# Output of a DFT surrogate for known or invented materials (not simulated directly)

| compound | space group | theory | formation energy from the elements [eV atom⁻¹] |
|---|---|---|---|
| AcMn2Bi3W4S4O8 | I222, no. 23 | ML-r2SCAN | -1.63 |
| Mg9Sc6Al6Re2Tc2O35 | C2/m, no. 12 | ML-r2SCAN | -3.00 |